Machine-learning estimates, not calculations

We ran ML-r²SCAN+rVV10 on a PtSn2(110)/Pd7Se2(001) stack and found that its work of separation W_sep is 2.07 J m-2. We ran ML-r²SCAN+rVV10 on Ir(001)/W5Si3-type Mo5Si3(101) (remark: this method has passed no lab check, and failed one on pairs that react) and found that its work of separation W_sep is 5.45 J m-2. When an Au2O3(110)/BiI3(01-12) stack is calculated with ML-r²SCAN+rVV10, the work of separation W_sep is 1.2 J m-2. We ran ML-r²SCAN+rVV10 on Pt3Sn(111)/C49-type ZrSi2(001) (remark: this method has passed no lab check, and failed one on pairs that react) and found that its work of separation W_sep is 3.35 J m-2. We ran ML-r²SCAN+rVV10 on a Li(110)/LaNbO4(010) stack (remark: this method failed a lab check: work of separation) and found that its work of separation W_sep is 1.06 J m-2. When Pm-3n Nb3Ge(100) on Pm-3m LaPb3(111) is calculated with ML-r²SCAN+rVV10, the work of separation W_sep is 2.21 J m-2. When an Ar(100)/LiRhO2(0001) stack is calculated with ML-r²SCAN+rVV10, the work of separation W_sep is 0.13 J m-2. When a Zr5Ge3(10-10)/Si(110) stack is calculated with ML-r²SCAN+rVV10 (remark: this method failed a lab check: work of separation), the work of separation W_sep is 3.51 J m-2. We ran ML-r²SCAN+rVV10 on P-3m1 TiSe2(0001) on P6/mmm TaB2(0001) and found that its work of separation W_sep is 2.05 J m-2. When a Ti(0001)/In4Te3(010) stack is calculated with ML-r²SCAN+rVV10 (remark: this method failed a lab check: work of separation), the work of separation W_sep is 1.76 J m-2. When an Ir(111)/TiRu(100) stack is calculated with ML-r²SCAN+rVV10, the work of separation W_sep is 5.85 J m-2. When I4/mmm Bi2O2Te(101) on P-3m1 AgScSe2(0001) is calculated with ML-r²SCAN+rVV10, the work of separation W_sep is 1.11 J m-2.